oP₁₀-CrB₄(001)/rhombohedral KPrTe₂(101̄4) interface, coincidence cell 2 by ML-r2SCAN+rVV10 => interface dipole 0.96 eV
cubic GeTe(100)/rhombohedral Al₂O₃(011̄2) interface, coincidence cell 2 by ML-r2SCAN+rVV10 => interface dipole 0.48 eV
trigonal CaI₂(0001)/orthorhombic BaSiO₃(001) interface by ML-r2SCAN+rVV10 => interface dipole 0.04 eV
P63/mmc Na3As(10-10) on F-43m HfPdSn(110), fit 3 by ML-r2SCAN+rVV10 => interface dipole -2.32 eV
A15 Nb₃Au(110)/perovskite YScO₃(100) interface by ML-r2SCAN+rVV10 => interface dipole 1.39 eV
tetragonal InGaAs₂(001) [zincblende (100)]/tetragonal NiSi₃P₄(102) interface by ML-r2SCAN+rVV10 => interface dipole -0.69 eV
cubic SrTe(100)/pyrochlore Ca₂Nb₂O₇(110) interface by ML-r2SCAN+rVV10 => interface dipole 0.38 eV
monoclinic Al₂O₃(100)/orthorhombic BaH₂(100) interface by ML-r2SCAN+rVV10 => interface dipole 0.47 eV
trigonal HfS₂(0001)/4H SiC(101̄0) interface by ML-r2SCAN+rVV10 => interface dipole 0.36 eV
I4/mmm Ba2ZrO4(001) on I4/mmm XeF2(110) by ML-r2SCAN+rVV10 => interface dipole -0.96 eV
fcc Al(111)/cubic NaBr(100) interface, coincidence cell 3 by ML-r2SCAN+rVV10 => interface dipole 0.42 eV
R-3m RbNdS2(0001) on R-3m CsICl2(01-12) by ML-r2SCAN+rVV10 => interface dipole -2.30 eV
tetragonal ZnSnP₂(110)/MgPdF₄(112) [I4₁/a] interface by ML-r2SCAN+rVV10 => interface dipole -0.58 eV
orthorhombic IrSi(010)/β-BaCu₄S₃(010) interface by ML-r2SCAN+rVV10 => interface dipole 2.45 eV
Pm-3m Ca3PN(110) on P4/nmm PrOBr(001) by ML-r2SCAN+rVV10 => interface dipole -0.63 eV
tetragonal ZrO₂(100)/rocksaline MgMoN₂(0001) interface by ML-r2SCAN+rVV10 => interface dipole -0.89 eV
orthorhombic CsO(011)/γ-AgI(111)A interface, coincidence cell 2 by ML-r2SCAN+rVV10 => interface dipole -2.11 eV
rhombohedral RbTmS₂(0001)/cubic BeSe(110) interface by ML-r2SCAN+rVV10 => interface dipole -1.82 eV
I41/amd TiO2(112) on P63mc ZnO(10-10) by ML-r2SCAN+rVV10 => interface dipole 0.75 eV
TiSi₂(001) [Cmcm]/tetragonal MgSiAs₂(001) interface by ML-r2SCAN+rVV10 => interface dipole -0.25 eV
c-BN(110)/tetragonal Ba₂ZnN₂(110) interface by ML-r2SCAN+rVV10 => interface dipole 2.15 eV
antifluorite Mg₂Si(110)/orthorhombic InBr(010) interface by ML-r2SCAN+rVV10 => interface dipole 0.34 eV
tetragonal PrOBr(001)/tetragonal ThOS(001) interface, coincidence cell 2 by ML-r2SCAN+rVV10 => interface dipole -0.23 eV
Pnma IrGe(001) on P212121 BaSiO3(001) by ML-r2SCAN+rVV10 => interface dipole 2.60 eV
tetragonal AgTcO₄(001)/monoclinic LuTaO₄(111̄) interface by ML-r2SCAN+rVV10 => interface dipole -0.51 eV
orthorhombic PtSi(101)/tetragonal InPS₄(100) interface by ML-r2SCAN+rVV10 => interface dipole -0.43 eV
orthorhombic TcP₃(100)/tetragonal CuInSe₂(110) interface, coincidence cell 2 by ML-r2SCAN+rVV10 => interface dipole 0.17 eV
cubic Mo₃Si(100)/CaMgGe₂O₆(101̄4) [R3̄] interface by ML-r2SCAN+rVV10 => interface dipole -0.11 eV
orthorhombic SrBi₂Ta₂O₉(100)/rhombohedral BaSnF₆(101̄0) interface by ML-r2SCAN+rVV10 => interface dipole 0.76 eV
rhombohedral RhF₃(0001)/hexagonal MoS₂(0001) interface by ML-r2SCAN+rVV10 => interface dipole 1.82 eV
hexagonal AlN(101̄0)/tetragonal La₂Pd₂O₅(110) interface by ML-r2SCAN+rVV10 => interface dipole 2.03 eV
rhombohedral Bi₂Te₃(0001)/perovskite LaRhO₃(110) interface by ML-r2SCAN+rVV10 => interface dipole 0.81 eV